Properties predicted by machine learning for possibly hypothetical materials (not simulated directly).

Calculations on RbYTe2 in P6_3/mmc with ML-DFT (r2SCAN) yield an electronic permittivity by r2SCAN of 5.7.

With ML-DFT (r2SCAN), we obtain for amorphous Si64Ti36 (remark: a learned potential made the glass) a density of 4.2 g/cm³.

With ML-DFT (r2SCAN), we obtain for the (11-23) facet of La5Co2Au in P-31m a work function of 2.7 eV.

Calculations on Cd2PbS3 in P-3m1 with ML-r2SCAN+rVV10 yield a bulk modulus of 75 GPa.

Calculations on cubic gallium nitride (110) deposited on copper gallium sulfide (103) with ML-r2SCAN+rVV10 with HSE06 band edges yield a valence offset (film less substrate) of -1.2 eV.

With ML-DFT (r2SCAN), we obtain for the calcium–magnesium anti-site defect pair in CaMg2Al6O12 in P-6 (charge: 0) an energy to exchange two nearby atoms of 1.5 eV.

Calculations on 1L-MoSSe (Se side down) contacted by rhodium ditelluride with ML-r2SCAN+rVV10 with HSE06 band edges (remark: this method failed a lab check) yield an electron barrier of 1.2 eV.

Calculations on the (11-1) surface of Ba2RhSn2 in C2/m with ML-DFT (r2SCAN) yield a work function of 2.3 eV.

With ML-hybrid DFT (HSE06), we obtain for RbBaZrF7 in Cmcm an electronic permittivity of 2.2.

Calculations on Na3Cr2B9P14 in P-1 with ML-r2SCAN+rVV10, quasi-harmonic to first order yield a mean linear thermal expansion at 300 K by r2SCAN of 8 10⁻⁶/K.

With ML-r2SCAN with HSE06 band edges, we obtain for C on P's site in CdGeP2 in I-42d (remark: further charges may be stable) a transition level above valence band (0/-1) of 0.0 eV.

Calculations on RuZn2 in I4_1/amd with ML-DFT (r2SCAN) yield a plasma frequency of 3.2 eV.